{"formula": "AlPt5Zr", "sg": "C2/m, #12", "case": "(001) surface", "xc": "ML-PBEsol", "electron work function [eV]": 4.99}
{"formula": "Ga3CrTb", "sg": "Pnma, #62", "case": "(212) surface", "xc": "ML-r²SCAN", "electron work function [eV]": 4.00}
{"formula": "AuCa2", "sg": "Pnma, #62", "case": "(100) surface", "xc": "ML-r²SCAN", "electron work function [eV]": 2.67}
{"formula": "ScCoC", "sg": "P42/mmc", "case": "(103) surface", "xc": "ML-PBEsol", "electron work function [eV]": 3.80}